ML estimates (not calculations).

We ran ML-DFT (r2SCAN) on a Ce<sub>9</sub>GaN<sub>9</sub>(010) slab [P-1, #2] and found that its H adsorption energy (r2SCAN) is -0.61 eV. We ran an ML model of the study of adsorption in HSE06+D4 (starting from r2SCAN's structures) on a Ti<sub>26</sub>Li<sub>2</sub>GeO<sub>51</sub>(001) slab [P1, #1] and found that its adsorption energy ΔE_H calculated with HSE06+D4 is -0.35 eV. When the (101) surface of Ca8BiSb5 [I-4] is calculated with an ML model of the study of adsorption in HSE06 (starting from r2SCAN's structures), the adsorption energy E<sub>ads</sub> of O at the HSE06 level is -0.71 eV. We ran ML-RPBE on a Pb<sub>3</sub>GeTe<sub>2</sub>(010) slab [P-1, #2] and found that its O adsorption energy (RPBE) is 1.13 eV. We ran ML-RPBE on a PtNi<sub>2</sub>Sb(111) slab [P4/mmm, #123] and found that its CO adsorption energy using the revised PBE functional of Hammer, Hansen and Nørskov is -1.31 eV. When a Ge<sub>3</sub>Co<sub>4</sub>Pd(100) slab [P4/mmm, #123] is calculated with an ML model of the study of adsorption in HSE06 (starting from r2SCAN's structures), the adsorption energy E<sub>ads</sub> of H at the HSE06 level is -0.56 eV. When a Mg<sub>6</sub>GeO<sub>8</sub>(331) slab [Fm-3m, #225] is calculated with an ML model of the study of adsorption in HSE06 (starting from r2SCAN's structures), the HSE06 adsorption energy of NH<sub>3</sub> is -1.59 eV. We ran an ML model of the study of adsorption in HSE06+D4 (starting from r2SCAN's structures) on a Pt<sub>3</sub>In(10-10) slab [P6<sub>3</sub>/mmc, #194] and found that its OH adsorption energy (HSE06+D4) is 0.54 eV.